{"compound": "RhIr2Al8", "space_group": "Immm", "method": "ML-r2SCAN", "solar absorptance of an opaque sample [%]": 48.6}
{"compound": "Hf6Sc3Ta8Zn3N5", "space_group": "P4mm", "method": "ML-r2SCAN", "solar absorptance of an opaque sample [%]": 43.7}
{"compound": "Co8Mn4Th", "space_group": "I4/mmm", "method": "ML-r2SCAN", "solar absorptance of an opaque sample [%]": 39.3}
{"compound": "Hf6PtIn", "space_group": "R-3", "method": "ML-r2SCAN", "solar absorptance of an opaque sample [%]": 40.0}
{"compound": "Sc6InAl", "space_group": "P4/mmm", "method": "ML-r2SCAN", "solar absorptance of an opaque sample [%]": 43.0}
{"compound": "Mg5CuAg4", "space_group": "P4/mmm", "method": "ML-r2SCAN", "solar absorptance of an opaque sample [%]": 18.4}
{"compound": "BaCu6GeNi2Zn12", "space_group": "Pm", "method": "ML-r2SCAN+rVV10", "solar absorptance of an opaque sample [%]": 29.1}
{"compound": "AgFePd", "space_group": "C2/m", "method": "ML-r2SCAN", "solar absorptance of an opaque sample [%]": 33.2}
{"compound": "AuPtSc2Y", "space_group": "P4/nmm", "method": "ML-r2SCAN", "solar absorptance of an opaque sample [%]": 44.6}
{"compound": "FOZr4", "space_group": "P2_1/c", "method": "ML-r2SCAN", "solar absorptance of an opaque sample [%]": 48.4}
{"compound": "Al3GePd4Y2", "space_group": "Imm2", "method": "ML-r2SCAN", "solar absorptance of an opaque sample [%]": 37.0}
{"compound": "CaLaCo2Ge4", "space_group": "Amm2", "method": "ML-r2SCAN", "solar absorptance of an opaque sample [%]": 49.1}